Approximate values from a learned model for real and hypothetical materials.

orthorhombic CoZn₁₂Si₃ in Pmmm, #47 by ML-r²SCAN -> rigidity modulus 34.0 GPa
rhombohedral Fe₇La₁₄O₂₄ in R-3m, #166 by ML-PBEsol -> rigidity modulus 50 GPa
monoclinic OF₇Sb in P2₁, #4 by ML-r2SCAN+rVV10 -> rigidity modulus 7.5 GPa
double perovskite OsNiCa₂O₆ by ML-r2SCAN+U -> rigidity modulus 66 GPa